Estimated by a model fitted to DFT

formula	functional	work of separation per unit area [J m⁻²]
Pm-3m VTc(110) on Pm-3m YPt3(111)	ML-predicted r²SCAN+rVV10	4.17
YNi2(110) [Fd-3m]/BaNbO3(111) [Pm-3m] interface	ML-predicted r²SCAN+rVV10	2.84
Fd-3m ZrW2(100) on Pmn21 TaIrTe4(001)	ML-predicted r²SCAN+rVV10	1.79
Rh(110) [Fm-3m]/ScS(100) [Fm-3m] interface	ML-predicted r²SCAN+rVV10	2.9